Surrogate-model predictions for known or invented materials.

Compound & Symmetry & Case & Method & Remark & Result \\
\hline
MnCuS$_{2}$ & P4/nmm & - & ML-DFT-r2SCAN & - & modulus of elasticity in shear 17.7 GPa \\
C18H24N4O8S2 & P-1 & - & ML-r2SCAN+rVV10 & - & effective mass of a hole (m*$_{h}$) 9.0 m_0 \\
a-Ga–As–Se (13 at.% Ga, 49 at.% As and 38 at.% Se) & - & - & ML-r2SCAN+rVV10 & a learned potential made the glass & density ρ 4.67 g/cm^3 \\
Pt(111) on Hf-ended HfB2(0001) (aluminium diboride structure) & - & - & ML-r2SCAN+rVV10 & this method failed a lab check & work of separation 6.13 J m⁻² \\
MgIr2Al3 & Cmmm & (010) surface & ML-BEEF-vdW, on RPBE's structures & - & energy of adsorption E$_{ad}$ of sulfur at the BEEF-vdW level -1.89 eV \\
β-Al$_{0.25}$In$_{0.25}$Ga$_{1.5}$O$_{3}$/β-Al$_{1.25}$In$_{0.5}$Ga$_{0.25}$O$_{3}$ on β-Al$_{0.25}$Ga$_{1.75}$O$_{3}$(001) & - & - & an ML model of a dielectric-dependent hybrid + spin-orbit coupling & this method failed a lab check & conduction band offset ΔE$_{c}$ (positive if lower in the first layer) 0.41 eV \\
Li6CaZnSnO6 & R-3 & - & ML-DFT-r2SCAN & - & bulk elastic modulus 92 GPa \\
LuScTi6 & P1 & - & ML-DFT-PBEsol & - & modulus of elasticity in shear 38.1 GPa \\